Compound & Method & Density [g/cm³] \\
\hline
amorphous As27Sb11Te62 & an ML model of a learned potential & 5.68 \\
melt-quenched amorphous aluminum strontium silicon oxide (Sr/(Al+Sr+Si) = 0.3, Si/(Al+Sr+Si) = 0.15) & an ML model of a learned potential & 3.31 \\
melt-quenched amorphous AlSiSrON (27.6 at.% Al, 11.8 at.% Si, 1.2 at.% Sr, 45.7 at.% O and 13.7 at.% N) & an ML model of a learned potential & 2.92 \\
amorphous Si49Y40Sr11 oxynitride with 14% N & an ML model of a learned potential & 3.93 \\